Formula, Symmetry, Theory, Result
TaMn₃Ti₄, No. 123, ML-r2SCAN, plasma frequency 4.19 eV
Sc₂SbO₂, No. 139, ML-r2SCAN, elastic shear modulus 36.4 GPa